# ML estimates for materials that may not exist (not simulated directly)

Q: What does ML-HSE06+SOC give for the junction between Si₁₋ₓGeₓ (x = 0.53125) and InₓAl₁₋ₓP (x = 0.6875) grown on Ge(001) (remark: this method failed a lab check)?
A: The conduction band discontinuity ΔEc (positive if higher in In₀.₆₈₇₅Al₀.₃₁₂₅P) is 0.5 eV.